# Approximate values from a learned model for known or invented materials (not calculations)

[an ML model of a dielectric-dependent hybrid with spin–orbit coupling] K0.5Ag0.5NbO3/KNbO3 heterojunction grown on Ca0.5Pb0.5SnO3(001) (remark: this method failed a lab check): conduction-band edge of the second layer above that of the first layer = 0.0 eV
[an ML model of a dielectric-dependent hybrid with spin–orbit coupling] Ba0.5Sr0.5Zr0.75Hf0.25O3/BiAl0.5Y0.5O3 heterojunction grown on SrTiO3(001) (remark: this method failed a lab check): conduction-band edge of the second layer above that of the first layer = -1.1 eV
[an ML model of a dielectric-dependent hybrid with spin–orbit coupling] SrSnO3/La0.5Y0.5LuO3 heterojunction grown on BaSn0.75Ge0.25O3(001) (remark: this method failed a lab check): conduction-band edge of the second layer above that of the first layer = 3.3 eV
[an ML model of a dielectric-dependent hybrid with spin–orbit coupling] K0.5Na0.5TaO3/Ba0.5Ca0.5TiO3 on SrTiO3(001) (remark: this method failed a lab check): conduction-band edge of the second layer above that of the first layer = -0.2 eV
[an ML model of a dielectric-dependent hybrid with spin–orbit coupling] β-In0.25Ga1.75O3/β-AlGaO3 heterojunction grown on β-Al0.5Ga1.5O3(001) (remark: this method failed a lab check): conduction-band edge of the second layer above that of the first layer = 1.1 eV
[an ML model of a dielectric-dependent hybrid with spin–orbit coupling] KTaO3/BiAl0.25Sc0.75O3 heterojunction grown on CaZrO3(001) (remark: this method failed a lab check): conduction-band edge of the second layer above that of the first layer = 0.5 eV
[an ML model of a dielectric-dependent hybrid with spin–orbit coupling] LaSc0.75Lu0.25O3/Sr0.5Pb0.5Sn0.25Ti0.75O3 heterojunction grown on PbSnO3(001) (remark: this method failed a lab check): conduction-band edge of the second layer above that of the first layer = -2.8 eV
[an ML model of a dielectric-dependent hybrid with spin–orbit coupling] KTaO3/LaAl0.75Sc0.25O3 heterojunction grown on KTaO3(001) (remark: this method failed a lab check): conduction-band edge of the second layer above that of the first layer = 2.4 eV
[an ML model of a dielectric-dependent hybrid with spin–orbit coupling] KNbO3/SrZr0.25Ti0.75O3 on CaTiO3(001) (remark: this method failed a lab check): conduction-band edge of the second layer above that of the first layer = 0.8 eV
[an ML model of a dielectric-dependent hybrid with spin–orbit coupling] AgTaO3/CaHf0.5Ti0.5O3 heterojunction grown on NdYO3(001) (remark: this method failed a lab check): conduction-band edge of the second layer above that of the first layer = 0.7 eV
[an ML model of a dielectric-dependent hybrid with spin–orbit coupling] β-Al1.25Ga0.75O3/β-Ga2O3 heterojunction grown on β-Al0.25Ga1.75O3(−201) (remark: this method failed a lab check): conduction-band edge of the second layer above that of the first layer = -1.1 eV
[an ML model of a dielectric-dependent hybrid with spin–orbit coupling] BiScO3/Y0.5Bi0.5ScO3 heterojunction grown on SrTiO3(001) (remark: this method failed a lab check): conduction-band edge of the second layer above that of the first layer = 0.7 eV
[an ML model of a dielectric-dependent hybrid with spin–orbit coupling] KTaO3/YLuO3 heterojunction grown on KNbO3(001) (remark: this method failed a lab check): conduction-band edge of the second layer above that of the first layer = 3.1 eV
[an ML model of a dielectric-dependent hybrid with spin–orbit coupling] β-Ga2O3/β-Al1.25Ga0.75O3 heterojunction grown on β-Al0.5In0.5GaO3(−201) (remark: this method failed a lab check): conduction-band edge of the second layer above that of the first layer = 1.0 eV
[an ML model of a dielectric-dependent hybrid with spin–orbit coupling] β-Ga2O3/β-Al0.25Ga1.75O3 on β-Al1.5In0.5O3(001) (remark: this method failed a lab check): conduction-band edge of the second layer above that of the first layer = 0.2 eV
[an ML model of a dielectric-dependent hybrid with spin–orbit coupling] KTa0.25Nb0.75O3/K0.5Ag0.5Ta0.25Nb0.75O3 heterojunction grown on K0.5Na0.5TaO3(001) (remark: this method failed a lab check): conduction-band edge of the second layer above that of the first layer = 0.1 eV
[an ML model of a dielectric-dependent hybrid with spin–orbit coupling] Sr0.5Pb0.5TiO3/La0.5Y0.5Al0.25Sc0.75O3 on NaTaO3(001) (remark: this method failed a lab check): conduction-band edge of the second layer above that of the first layer = 2.8 eV
[an ML model of a dielectric-dependent hybrid with spin–orbit coupling] KTa0.25Sb0.75O3/NaSbO3 heterojunction grown on YAlO3(001) (remark: this method failed a lab check): conduction-band edge of the second layer above that of the first layer = -0.4 eV
[an ML model of a dielectric-dependent hybrid with spin–orbit coupling] LaSc0.25In0.75O3/La0.5Bi0.5LuO3 heterojunction grown on LaSc0.25In0.75O3(001) (remark: this method failed a lab check): conduction-band edge of the second layer above that of the first layer = -0.7 eV
[an ML model of a dielectric-dependent hybrid with spin–orbit coupling] SrZr0.25Ge0.75O3/Sr0.5Pb0.5TiO3 heterojunction grown on SrZrO3(001) (remark: this method failed a lab check): conduction-band edge of the second layer above that of the first layer = -0.6 eV
[an ML model of a dielectric-dependent hybrid with spin–orbit coupling] BiGaO3/KTaO3 on K0.5Ag0.5Ta0.75Sb0.25O3(001) (remark: this method failed a lab check): conduction-band edge of the second layer above that of the first layer = -0.1 eV
[an ML model of a dielectric-dependent hybrid with spin–orbit coupling] Y0.5Bi0.5Sc0.5In0.5O3/La0.5Bi0.5InO3 heterojunction grown on LaScO3(001) (remark: this method failed a lab check): conduction-band edge of the second layer above that of the first layer = -0.3 eV
[an ML model of a dielectric-dependent hybrid with spin–orbit coupling] SrZr0.5Ti0.5O3/KTa0.75Nb0.25O3 heterojunction grown on NdScO3(001) (remark: this method failed a lab check): conduction-band edge of the second layer above that of the first layer = -1.0 eV
[an ML model of a dielectric-dependent hybrid with spin–orbit coupling] La0.5Bi0.5AlO3/K0.5Ag0.5TaO3 heterojunction grown on Sr0.5Pb0.5TiO3(001) (remark: this method failed a lab check): conduction-band edge of the second layer above that of the first layer = -0.7 eV
[an ML model of a dielectric-dependent hybrid with spin–orbit coupling] SrHfO3/NaNbO3 on KNbO3(001) (remark: this method failed a lab check): conduction-band edge of the second layer above that of the first layer = -2.7 eV
[an ML model of a dielectric-dependent hybrid with spin–orbit coupling] PbHf0.75Ti0.25O3/Ba0.5Ca0.5HfO3 heterojunction grown on AgTaO3(001) (remark: this method failed a lab check): conduction-band edge of the second layer above that of the first layer = 1.6 eV
[an ML model of a dielectric-dependent hybrid with spin–orbit coupling] β-Al0.25In0.25Ga1.5O3/β-Al1.25Ga0.75O3 heterojunction grown on β-AlGaO3(010) (remark: this method failed a lab check): conduction-band edge of the second layer above that of the first layer = 1.4 eV
[an ML model of a dielectric-dependent hybrid with spin–orbit coupling] LaAl0.5Sc0.5O3/NaTa0.5Nb0.5O3 heterojunction grown on BaSn0.5Ti0.5O3(001) (remark: this method failed a lab check): conduction-band edge of the second layer above that of the first layer = -2.6 eV
[an ML model of a dielectric-dependent hybrid with spin–orbit coupling] KNbO3/PbZrO3 heterojunction grown on SrZr0.25Hf0.75O3(001) (remark: this method failed a lab check): conduction-band edge of the second layer above that of the first layer = 1.3 eV
[an ML model of a dielectric-dependent hybrid with spin–orbit coupling] La0.5Bi0.5Sc0.5In0.5O3/BiYO3 heterojunction grown on GdScO3(001) (remark: this method failed a lab check): conduction-band edge of the second layer above that of the first layer = 0.0 eV
[an ML model of a dielectric-dependent hybrid with spin–orbit coupling] KNb0.5Sb0.5O3/K0.5Ag0.5NbO3 heterojunction grown on SrTiO3(001) (remark: this method failed a lab check): conduction-band edge of the second layer above that of the first layer = -1.4 eV
[an ML model of a dielectric-dependent hybrid with spin–orbit coupling] AgNbO3/BaZr0.75Sn0.25O3 heterojunction grown on KTaO3(001) (remark: this method failed a lab check): conduction-band edge of the second layer above that of the first layer = 2.5 eV